Estimated by a model fitted to DFT

cubic Ti3AlC (100) on a rhombohedral Ni3S2 (10-11) substrate | surrogate r2SCAN+rVV10 | work of separation 3.4 J m⁻²
Pm-3m Pd3Sn(111) on Pm-3m SrTiO3(110) | surrogate r2SCAN+rVV10 (remark: this method failed a lab check: work of separation) | work of separation 0.9 J m⁻²
orthorhombic Cu3Al (100) on a cubic Ta (110) substrate | surrogate r2SCAN+rVV10 | work of separation 4.2 J m⁻²
cubic Au (111) on a cubic YB12 (100) substrate | surrogate r2SCAN+rVV10 | work of separation 2 J m⁻²
tetragonal Ta4N5 (100) on a hexagonal CdS (0001)A substrate | surrogate r2SCAN+rVV10 (remark: this method failed a lab check: work of separation) | work of separation 2 J m⁻²
tetragonal TiAlN2 (001) [rock salt (100)] on a cubic PtP2 (100) substrate | surrogate r2SCAN+rVV10 (remark: this method failed a lab check: work of separation) | work of separation 3 J m⁻²
rhombohedral Al2O3 (01-12) on an orthorhombic Ca2Si (001) substrate | surrogate r2SCAN+rVV10 | work of separation 1.2 J m⁻²
orthorhombic SrHfO3 (010) on a tetragonal BaSrTi2O6 (110) [perovskite (100)] substrate | surrogate r2SCAN+rVV10 | work of separation 3.1 J m⁻²
hexagonal Re (0001) on a cubic BeSe (111)A substrate | surrogate r2SCAN+rVV10 (remark: this method failed a lab check: work of separation) | work of separation 2 J m⁻²
tetragonal TiSb2 (101) on a cubic TiIr3 (110) substrate | surrogate r2SCAN+rVV10 | work of separation 3.6 J m⁻²
tetragonal Hf5Te4 (110) on a cubic TaN (100) substrate | surrogate r2SCAN+rVV10 | work of separation 1.4 J m⁻²
trigonal PbSb2O6 (10-11) on a rhombohedral NaN3 (01-12) substrate | surrogate r2SCAN+rVV10 | work of separation 0.7 J m⁻²